Approximate values from a learned model for real and hypothetical materials (not calculations):

With ML-r2SCAN, we obtain for AuGe4Mg3Y2 [P-3m1] a plasma energy of 3.60 eV. With ML-r2SCAN, we obtain for Pt9Rh2SbScZn4 [P1] a plasma energy of 2.96 eV. Calculations on Au7Ba2Bi [P-4m2] with ML-r2SCAN yield a plasma energy of 3.57 eV. Calculations on Bi5CsEr5GeIn [P-42m] with ML-r2SCAN+rVV10 yield a plasma energy of 2.21 eV. With ML-r2SCAN, we obtain for LaPdSi2 [P2_1/m] a plasma energy of 3.82 eV. Calculations on Zr3NbZn4Au4 [F-43m] with ML-r2SCAN yield a plasma energy of 2.31 eV. With ML-r2SCAN, we obtain for Ca2Cu4Mg2PtZr3 [Pmmm] a plasma energy of 3.00 eV. With ML-r2SCAN, we obtain for Cu4Ga18La3Mg5Y9 [Cmmm] a plasma energy of 2.59 eV.